Surrogate-model predictions

{"compound": "diamond-cubic Ge", "space_group": "Fd-3m", "system": "nearest-neighbour pair of one Cr atom in an interstitial position and one Sn atom in place of a host Ge atom", "method": "ML-estimated HSE06", "neutral-state association energy [eV]": 0.05}
{"compound": "4H-SiC", "space_group": "P63mc", "system": "nearest-neighbour pair of B at a site normally held by Si and substitutional Bi on the C site", "method": "ML-predicted HSE06", "reaction energy gain for B_Si(-1) + Bi_C(+1) → B_Si–Bi_C(0) [eV]": 2.07}
{"compound": "GeO2", "space_group": "P3121", "system": "interstitial Nb atom [+5], α-quartz", "method": "ML-estimated HSE06", "migration barrier [eV]": 1.4}
{"compound": "wurtzite ZnO", "system": "Br on the O sublattice paired with one F atom in place of a host O atom at nearest-neighbour distance", "method": "surrogate HSE06", "fixed-charge binding energy for Br_O(+1) + F_O(+1) → Br_O–F_O(+2) [eV]": -0.39}
{"compound": "HfZrO4", "space_group": "Pc", "system": "complex of a Ga_Hf substitution and an O interstitial, an ordered alloy", "method": "estimated HSE06", "remark": "shallow levels aren't counted", "ε(+2/+1) referenced to the valence band edge [eV]": 0.65}
{"compound": "zircon, ZrSiO4", "system": "N on O moving with a neighbouring V_O with charge 0", "method": "estimated r2SCAN", "migration barrier [eV]": 3.23}
{"compound": "monoclinic ZrO2", "system": "+2 state of diffusing Au interstitials", "method": "surrogate r2SCAN", "diffusion barrier [eV]": 3.17}
{"compound": "sinoite (Si2N2O)", "system": "vacancy on the Si sublattice directly beside Ba on the Si sublattice", "method": "ML-HSE06", "energy gain upon Ba_Si(-2) + v_Si(-4) → Ba_Si–v_Si(-6) [eV]": -1.54}
{"compound": "cuprite Cu2O", "system": "Be_Cu-N_O complex", "method": "estimated HSE06", "pair binding energy at total charge 0 [eV]": 1.16}
{"compound": "hafnon, HfSiO4", "system": "one Na atom in place of a host Hf atom adjacent to one Sr atom in place of a host Si atom", "method": "estimated HSE06", "binding energy (Fermi level at the valence band's top) [eV]": 1.54}
{"compound": "α-Al2O3", "space_group": "R-3c", "system": "Zr_Al-Cu_i pair", "method": "ML-HSE06", "remark": "shallow levels aren't counted", "ε(0/-1) referenced to the valence band edge [eV]": 7.24}
{"compound": "rock-salt MgO", "system": "Ti_Mg substitutional defect paired with one Ti atom in place of a host Mg atom at nearest-neighbour distance", "method": "surrogate HSE06", "remark": "shallow levels aren't counted", "charge transition level (+4/+3) below the conduction band minimum [eV]": 4.43}
{"compound": "zinc-blende GaP", "space_group": "F-43m", "system": "Li in place of one Ga atom next to a Cr interstitial", "method": "ML-HSE06", "remark": "shallow levels aren't counted", "transition level above valence band (0/-1) [eV]": 1.04}
{"compound": "ZB InP", "system": "Ni interstitial directly beside Ag at a site normally held by In", "method": "ML-estimated HSE06", "binding energy (positive if they attract) (between neutral defects) [eV]": 1.64}
{"compound": "bixbyite In2O3", "system": "K_i interstitial paired with an extra, interstitial N atom", "method": "surrogate HSE06", "binding energy (positive if they attract) (K_i(+1) + N_i(-1) → K_i–N_i(0)) [eV]": 0.89}
{"compound": "LaAlO3", "space_group": "R-3c", "system": "mobile interstitial Cl in the +3 charge state, rhombohedral", "method": "surrogate HSE06", "migration energy [eV]": 2.24}
{"compound": "wurtzite AlN", "system": "Be replacing an Al atom beside As replacing a N atom", "method": "ML-HSE06", "binding energy for As_N(+1) + Be_Al(0) → As_N–Be_Al(+1) [eV]": 2.21}
{"compound": "C-type Sc2O3", "system": "La_Sc substitution next to zinc replacing a scandium atom", "method": "estimated HSE06", "binding energy (positive if they attract) (between neutral defects) [eV]": 0.5}
{"compound": "monoclinic HfO2", "system": "Be_Hf-O_i pair", "method": "estimated HSE06", "pair binding energy (Be_Hf(0) + O_i(+1) → Be_Hf–O_i(+1)) [eV]": 2.04}
{"compound": "monoclinic Ga2O3", "system": "interstitial N atom immediately neighbouring a single N atom replacing O", "method": "ML-HSE06", "remark": "shallow levels aren't counted", "transition level above valence band (+1/0) [eV]": 2.12}
{"compound": "zinc-blende GaAs", "system": "complex of arsenic on the gallium site and rhenium on the gallium site", "method": "ML-predicted HSE06", "binding energy evaluated at mid-gap [eV]": 0.27}
{"compound": "wurtzite GaN", "system": "Mn_i-N_i complex", "method": "surrogate HSE06", "binding energy (positive if they attract) (between neutral defects) [eV]": 1.76}
{"compound": "zinc-blende CdTe", "system": "single Ni atom replacing Cd immediately neighbouring the W-on-Cd substitution", "method": "ML-predicted HSE06", "binding energy (positive if they attract) (Fermi level at mid-gap) [eV]": 0.02}
{"compound": "silicon", "system": "complex of a single C interstitial and Mn at an interstitial site at nearest-neighbour separation", "method": "ML-HSE06", "complex binding energy, C_i(-1) + Mn_i(0) → C_i–Mn_i(-1) [eV]": 2.23}